Compound & Symmetry & Theory & Result \\
\hline
cubic TaPtAl & F$\bar{4}$3m, No. 216 & ML-hybrid DFT (HSE06) & electronic permittivity 17.9 \\
CsTmSiSe4 & Cc & ML-hybrid DFT (HSE06) & electronic permittivity 4.73 \\
orthorhombic CaHgTi$_2$O$_6$ & Cmcm, No. 63 & ML-r2SCANh & electronic permittivity 5.70 \\
monoclinic CaY$_2$HfSe$_6$ & C2/m, No. 12 & ML-hybrid DFT (HSE06) & electronic permittivity 6.12 \\
rhombohedral CsPt$_2$Se$_3$ & R$\bar{3}$m, No. 166 & ML-r2SCAN and r2SCAN+rVV10 & electronic permittivity 8.4 \\
monoclinic GeMo$_2$O$_8$ & P2/c, No. 13 & ML-hybrid DFT (HSE06) & electronic permittivity 4.62 \\
orthorhombic SrZnF$_4$ & Cmc2$_1$, No. 36 & ML-hybrid DFT (HSE06) & electronic permittivity 2.18 \\
Zn4MnTe5 & Imm2 & ML-DFT (r2SCAN) & electronic permittivity by r2SCAN 7.53 \\
hexagonal BiSb$_7$O$_{19}$ & P$\bar{6}$c2, No. 188 & ML-hybrid DFT (HSE06) & electronic permittivity 3.99 \\
trigonal Cs$_4$Li$_9$Cu$_3$Se$_8$ & P$\bar{3}$m1, No. 164 & ML-hybrid DFT (HSE06) & electronic permittivity 4.25 \\
orthorhombic CaFeC$_2$ & Amm2, No. 38 & ML-DFT (r2SCAN) & electronic permittivity 12.2 \\
Mg5Si2O8F2 & P21/c & ML-hybrid DFT (HSE06) & electronic permittivity 2.52 \\
cubic GdAu$_3$Fe$_4$O$_{12}$ & Im$\bar{3}$, No. 204 & ML-r2SCAN+U and HSE06 & electronic permittivity 6.63 \\
rhombohedral MnHfF$_6$ & R$\bar{3}$, No. 148 & ML-hybrid DFT (HSE06) & electronic permittivity 2.08 \\
monoclinic BiCdSe$_2$Cl & C2/m, No. 12 & ML-r2SCAN and r2SCAN+rVV10 & electronic permittivity 8.4 \\
monoclinic BiZn$_2$FeO$_6$ & P2$_1$/c, No. 14 & ML-hybrid DFT (HSE06) & electronic permittivity 5.60 \\
K2MnH8C12S6 & P21 & ML-hybrid DFT (HSE06) & electronic permittivity 3.50 \\
monoclinic C$_{10}$H$_8$CaCuO$_{11}$ & C2/c, No. 15 & ML-HSE06, on the structure from r2SCANh & electronic permittivity in HSE06 2.71 \\
Ag2Ge2S5 & Pmm2 & ML-DFT (r2SCAN) & electronic permittivity by r2SCAN 6.38 \\
K4Ca3S14 & C2/c & ML-DFT (r2SCAN) & electronic permittivity by r2SCAN 4.15 \\
orthorhombic YAgPbSO$_2$ & Pnma, No. 62 & ML-DFT (r2SCAN) & electronic permittivity 6.61 \\
AgCd2GaSe4 & I-42m & ML-DFT (r2SCAN) & electronic permittivity by r2SCAN 7.13 \\
orthorhombic Ga(HF$_2$)F$_2$ & Immm, No. 71 & ML-r2SCAN and r2SCAN+rVV10 & electronic permittivity 2.07 \\
tetragonal KBa$_7$Zr$_7$PN$_{16}$ & P4/nmm, No. 129 & ML-hybrid DFT (HSE06) & electronic permittivity 5.92 \\